Surrogate-model predictions for materials that may not exist (not first-principles results).

We ran ML-r²SCAN on Pd3In on amorphous Al2O3 (remark: a learned potential made the glass; this method failed a lab check) and found that its EWF is 4.70 eV. We ran ML-r²SCAN on LuW on amorphous HfO2 (remark: a learned potential made the glass; this method failed a lab check) and found that its EWF is 3.33 eV. When crystalline Ta$_{3}$HfC$_{4}$/Al$_{2}$O$_{3}$ is calculated with ML-r²SCAN (remark: a learned potential made the glass; this method failed a lab check), the EWF is 3.79 eV. We ran ML-r²SCAN on Ag3Lu on amorphous SiO2 (remark: a learned potential made the glass; this method failed a lab check) and found that its EWF is 3.71 eV. When IrSi/HfO$_{2}$ is calculated with ML-r²SCAN (remark: a learned potential made the glass; this method failed a lab check), the EWF is 4.08 eV. When crystalline Ta$_{3}$Zr/Al$_{2}$O$_{3}$ is calculated with ML-r²SCAN (remark: a learned potential made the glass; this method failed a lab check), the EWF is 3.83 eV. When Zn$_{3}$Mn/HfO$_{2}$ is calculated with ML-r²SCAN (remark: a learned potential made the glass; this method failed a lab check), the EWF is 3.73 eV. When largely disordered Ti$_{3}$Tl/Al$_{2}$O$_{3}$ is calculated with ML-r²SCAN (remark: a learned potential made the glass; this method failed a lab check), the EWF is 3.74 eV. When largely disordered Ni$_{3}$Zr/ZrO$_{2}$ is calculated with ML-r²SCAN (remark: a learned potential made the glass; this method failed a lab check), the EWF is 3.81 eV. We ran ML-r²SCAN on largely disordered Zr$_{3}$Tl/HfSiO$_{4}$ (remark: a learned potential made the glass; this method failed a lab check) and found that its EWF is 3.90 eV. When Cr$_{3}$Sr/SiO$_{2}$ is calculated with ML-r²SCAN (remark: a learned potential made the glass; this method failed a lab check), the EWF is 2.96 eV. When crystalline Y3Al on amorphous Al2O3 is calculated with ML-r²SCAN (remark: a learned potential made the glass; this method failed a lab check), the EWF is 3.31 eV. We ran ML-r²SCAN on NbSi/HfO$_{2}$ (remark: a learned potential made the glass; this method failed a lab check) and found that its EWF is 3.94 eV. We ran ML-r²SCAN on CaMg/ZrO$_{2}$ (remark: a learned potential made the glass; this method failed a lab check) and found that its EWF is 3.52 eV. When HfIr/Al$_{2}$O$_{3}$, interfacial oxygen 4.5 nm⁻² is calculated with ML-r²SCAN (remark: a learned potential made the glass; this method failed a lab check), the EWF is 4.20 eV. We ran ML-r²SCAN on crystalline MgTa on amorphous Al2O3 (remark: a learned potential made the glass; this method failed a lab check) and found that its EWF is 3.52 eV. When crystalline HfTiN2 on amorphous ZrO2 with 4.5 O/nm² between them is calculated with ML-r²SCAN (remark: a learned potential made the glass; this method failed a lab check), the EWF is 4.30 eV. We ran ML-r²SCAN on IrBe/ZrO$_{2}$ (remark: a learned potential made the glass; this method failed a lab check) and found that its EWF is 4.25 eV. We ran ML-r²SCAN on crystalline NbTaN$_{2}$/SiO$_{2}$ (remark: a learned potential made the glass; this method failed a lab check) and found that its EWF is 4.73 eV. When FeW/HfO$_{2}$ is calculated with ML-r²SCAN (remark: a learned potential made the glass; this method failed a lab check), the EWF is 4.02 eV. When PdZn/Al$_{2}$O$_{3}$ is calculated with ML-r²SCAN (remark: a learned potential made the glass; this method failed a lab check), the EWF is 4.17 eV. When crystalline Ta$_{3}$HfC$_{4}$/HfSiO$_{4}$ is calculated with ML-r²SCAN (remark: a learned potential made the glass; this method failed a lab check), the EWF is 4.23 eV. We ran ML-r²SCAN on HfOs/HfO$_{2}$, interfacial oxygen 2 nm⁻² (remark: a learned potential made the glass; this method failed a lab check) and found that its EWF is 3.80 eV. We ran ML-r²SCAN on largely disordered C3Nb on amorphous Al2O3 (remark: a learned potential made the glass; this method failed a lab check) and found that its EWF is 4.19 eV. We ran ML-r²SCAN on crystalline TiN/HfSiO$_{4}$, interfacial oxygen 2 nm⁻² (remark: a learned potential made the glass; this method failed a lab check) and found that its EWF is 4.74 eV. We ran ML-r²SCAN on Ta$_{3}$Mo/ZrO$_{2}$, interfacial oxygen 7 nm⁻² (remark: a learned potential made the glass; this method failed a lab check) and found that its EWF is 4.01 eV. When Be$_{3}$Co/Al$_{2}$O$_{3}$ is calculated with ML-r²SCAN (remark: a learned potential made the glass; this method failed a lab check), the EWF is 3.68 eV. When Pt3Ta on amorphous SiO2 is calculated with ML-r²SCAN (remark: a learned potential made the glass; this method failed a lab check), the EWF is 4.69 eV. We ran ML-r²SCAN on crystalline Mo$_{3}$Ta/HfO$_{2}$ (remark: a learned potential made the glass; this method failed a lab check) and found that its EWF is 3.91 eV. We ran ML-r²SCAN on crystalline MoTiC$_{2}$/Al$_{2}$O$_{3}$ (remark: a learned potential made the glass; this method failed a lab check) and found that its EWF is 4.17 eV. We ran ML-r²SCAN on CoSc on amorphous Al2O3 with 7 O/nm² between them (remark: a learned potential made the glass; this method failed a lab check) and found that its EWF is 3.57 eV. We ran ML-r²SCAN on Pt3Lu on amorphous Al2O3 with 2 O/nm² between them (remark: a learned potential made the glass; this method failed a lab check) and found that its EWF is 5.02 eV.